Estimated by a model fitted to DFT

monoclinic Ga2O3, Mo_Ga-Si_Ga pair by ML-predicted HSE06 -> energy gain upon Mo_Ga(+1) + Si_Ga(+1) → Mo_Ga–Si_Ga(+2) -0.33 eV
diamond cubic Si (Fd-3m), Ge atom occupying a Si site next to a Pd_Si substitution by ML-HSE06 (remark: shallow levels aren't counted) -> +2/+1 charge-state transition energy above the VBM 0.02 eV
cubic Y2O3 (Ia-3), Zn_Y substitutional defect directly beside Mn at an interstitial site by ML-HSE06 -> binding energy (positive if they attract) (Zn_Y(-1) + Mn_i(-1) → Zn_Y–Mn_i(-2)) 0.79 eV
β-Si3N4, Zn_i in the 0 charge state by ML-estimated HSE06 -> hopping barrier for long-range diffusion 0.1 eV
corundum (Al2O3), Fe_Al-Hf_Al pair by surrogate HSE06 (remark: shallow levels aren't counted) -> transition level above valence band (0/-1) 6.62 eV
2H-WSe2, magnesium on the tungsten site paired with oxygen in place of one selenium atom by ML-HSE06 -> complex binding energy, Mg_W(0) + O_Se(0) → Mg_W–O_Se(0) 0.86 eV
InGaZnO4 (P2/m), Fe_i interstitial beside Ge substituting for In, an ordered alloy by ML-HSE06 (remark: shallow levels aren't counted) -> +2/+1 level relative to the VBM 2.45 eV
rhombohedral LaAlO3, Ca in place of one La atom beside Br on the O site by ML-HSE06 -> energy gain upon Br_O(+3) + Ca_La(+1) → Br_O–Ca_La(+4) 0.7 eV
ZnS (F-43m), interstitial Ti diffusion, zinc-blende, charge 0 by ML-r2SCAN -> diffusion barrier 1.12 eV
wurtzite ZnO (P63mc), nearest-neighbour configuration of Hf occupying one Zn site and Mn at a site normally held by Zn by surrogate HSE06 -> binding energy (positive if they attract) (Hf_Zn(+2) + Mn_Zn(0) → Hf_Zn–Mn_Zn(+2)) 0.2 eV
SiGe, ordered as zinc blende (the real alloy is random), complex of a single O atom replacing Ge and the F_i defect at nearest-neighbour separation by surrogate HSE06 (remark: shallow levels aren't counted) -> transition level above valence band (0/-1) 0.89 eV
cubic BN, nearest-neighbor pair of an extra, interstitial Cu atom and a Cr interstitial by ML-estimated HSE06 (remark: shallow levels aren't counted) -> transition level above valence band (+3/+2) 1.49 eV